Surrogate-model predictions

Task: estimate the ML-predicted r2SCAN result for the Sb interstitial [-1] in BeO [P63mc] (wurtzite).
Answer: migration barrier 1.06 eV

Q: What does ML-predicted HSE06 give for As on O's site next to Si on Ga's site in β-Ga2O3 [C2/m]?
A: The E_B (neutral) is 1.99 eV.

Task: estimate the ML-HSE06 result for an empty O lattice site adjacent to an extra Co atom between lattice sites in HfZrO4 [Pc] (an ordered alloy).
Answer: binding energy with pair and constituents neutral 0.93 eV

Q: What does surrogate HSE06 give for a single Li interstitial with the O monovacancy as its nearest neighbour in wurtzite ZnO?
A: The binding energy at E_F = the conduction band's bottom is 0.1 eV.

Q: What does ML-predicted r2SCAN give for F_O–V_O pair in charge state +3 in SrTiO3 [I4/mcm] (tetragonal)?
A: The diffusion barrier is 0.66 eV.

Task: estimate the surrogate HSE06 result for the first-neighbour pair formed by one Sn atom in place of a host C atom and F at a site normally held by C in diamond (C).
Answer: pair binding energy at total charge 0 4.18 eV

Task: estimate the surrogate HSE06 result for vacancy-assisted Br on Si sites (with V_Si) carrying total charge +2 in silicon.
Answer: migration energy 2.13 eV

Task: estimate the ML-estimated HSE06 result for Mn on the Si sublattice immediately neighbouring one O atom in an interstitial position in 4H-SiC [P63mc].
Answer: binding energy for Mn_Si(-1) + O_i(0) → Mn_Si–O_i(-1) 0.9 eV

Q: What does ML-HSE06 give for one Cl atom in an interstitial position as a nearest neighbour of one As atom in place of a host Ge atom in diamond-cubic Ge?
A: The binding energy (positive if they attract) (Fermi level at the valence band's top) is -0.15 eV.

Q: What does ML-HSE06 give for the Cl_P substitutional defect adjacent to a vacancy left by a missing P atom in cubic InP [F-43m]?
A: The binding energy (positive if they attract) (Cl_P(+1) + v_P(-1) → Cl_P–v_P(0)) is 0.77 eV.

Q: What does ML-predicted HSE06 give for Sn in place of one Al atom beside Si in place of one Al atom in wurtzite AlN [P63mc] (remark: shallow levels aren't counted)?
A: The ε(0/-2) − E_V is 5.42 eV.

Task: estimate the estimated HSE06 result for the Be-on-Ga substitution and an extra Ni atom between lattice sites on neighbouring sites in zinc-blende GaAs [F-43m].
Answer: binding energy of the neutral pair 0.76 eV

Q: What does ML-HSE06 give for the nearest-neighbour pair of a single Nb atom replacing W and Ti occupying one W site in 2H-WS2 [P63/mmc] (remark: shallow levels aren't counted)?
A: The -2/-3 charge-state transition energy above the VBM is 1.25 eV.

Q: What does ML-estimated HSE06 give for cobalt migration by the interstitial mechanism in ZrO2 [P42/nmc] (tetragonal, charge +1)?
A: The migration barrier is 2.13 eV.

Q: What does ML-predicted HSE06 give for the Si_In substitutional defect paired with an empty O lattice site at nearest-neighbour distance in crystalline InGaZnO4, with Ga and Zn ordered in rows?
A: The E_B (neutral) is -0.22 eV.

Task: estimate the ML-predicted HSE06 result for the Mg_W-Zn_W complex in bulk 2H-WSe2.
Answer: binding energy at E_F = the conduction band's bottom -1.43 eV